Estimates for ideal, clean interfaces

Crystal  Theory  Remark  Work of separation [J m⁻²]
Pnma LaAsTe(100) on I4/mmm XeF2(101)  ML-estimated r²SCAN+rVV10  -  2.23
cubic YN(100)/cubic RbCaF3(110)  ML-estimated r²SCAN+rVV10  -  0.54
fcc Ag(111)/orthorhombic Cs2P3(111)  ML-estimated r²SCAN+rVV10  this method failed a lab check: work of separation  0.52
Cmcm CrB(021) on I41/amd TbPO4(110)  ML-estimated r²SCAN+rVV10  this method failed a lab check: work of separation  1.68
fcc Pt(100)/orthorhombic ZrSi(010)  ML-estimated r²SCAN+rVV10  -  5.09
Pnma BaCu2Se2(001) on Pcca BiGaO3(010)  ML-estimated r²SCAN+rVV10  -  0.65
orthorhombic BaPdS2(110)/tetragonal CuAlSe2(101)  ML-estimated r²SCAN+rVV10  -  0.59
cubic Pd3Sn(111)/trigonal Sb2Te(0001)  ML-estimated r²SCAN+rVV10  -  1.31
cubic TiIr3(110)/tetragonal SnO2(100)  ML-estimated r²SCAN+rVV10  this method failed a lab check: work of separation  2.62
hexagonal Pd2Ge(10-10)/cubic SrS(100)  ML-estimated r²SCAN+rVV10  this method failed a lab check: work of separation  0.99
cubic SrF2(111)/hexagonal Na3P(0001)  ML-estimated r²SCAN+rVV10  -  0.42
tetragonal Ti5Te4(100)/cubic CuCl(110)  ML-estimated r²SCAN+rVV10  this method failed a lab check: work of separation  0.54
Pnma CaTiO3(001) on R-3m Sr3V2O8(01-12)  ML-estimated r²SCAN+rVV10  -  1.35
R3m NiS(02-21) on Pnma Ca3AsN(100)  ML-estimated r²SCAN+rVV10  this method failed a lab check: work of separation  1.23
Cu(001) on a wurtzite-type BeO(11−20) substrate  ML-estimated r²SCAN+rVV10  this method failed a lab check: a work of adhesion's change between two substrates  0.69
B2 HoRh(111)/rhombohedral Y2C(0001)  ML-estimated r²SCAN+rVV10  -  2.61
tetragonal CoPt(101)/tetragonal Ca4Sb2O(001)  ML-estimated r²SCAN+rVV10  this method failed a lab check: work of separation  1.78
hexagonal Tm(10-11)/hexagonal MoS2(0001)  ML-estimated r²SCAN+rVV10  this method failed a lab check: work of separation  2
hexagonal TaSi2(10-10)/orthorhombic Pd2B(010)  ML-estimated r²SCAN+rVV10  -  3.51
tetragonal Hf2Si(001)/tetragonal K2UO4(001)  ML-estimated r²SCAN+rVV10  this method failed a lab check: work of separation  1.38
orthorhombic Nb2C(100)/monoclinic NbSb2(10-1)  ML-estimated r²SCAN+rVV10  -  2.29
cubic LuRh2(100)/hexagonal Nd(0001)  ML-estimated r²SCAN+rVV10  -  3.3
Pmn21 Cu2CdSiS4(010) on I41/a CaWO4(101)  ML-estimated r²SCAN+rVV10  -  0.43
cubic TiIr3(111)/wurtzite-derived Zn2PN3(100)  ML-estimated r²SCAN+rVV10  this method failed a lab check: work of separation  2.32
cubic Nb3Ge(100)/4H SiC(11-20)  ML-estimated r²SCAN+rVV10  this method failed a lab check: work of separation  3.53
Cmc21 MoP2(111) on P-421c Pd4Se(110)  ML-estimated r²SCAN+rVV10  -  3.07
P4/mmm CoPt(100) on P42/mnm ZnF2(100)  ML-estimated r²SCAN+rVV10  this method failed a lab check: work of separation  0.93
cubic VN(100)/orthorhombic NaAlF4(010)  ML-estimated r²SCAN+rVV10  this method failed a lab check: work of separation  0.27
monoclinic As2Te3(100)/tetragonal Ba2CaWO6(101)  ML-estimated r²SCAN+rVV10  -  0.45
tetragonal Hf2Ge(112)/hexagonal Nb5N6(0001)  ML-estimated r²SCAN+rVV10  -  3.67
fluorite-type NiSi2(110)/cubic GaN(110)  ML-estimated r²SCAN+rVV10  this method failed a lab check: work of separation  2.05
fcc Pb(111)/monoclinic CoGe(100)  ML-estimated r²SCAN+rVV10  -  1.59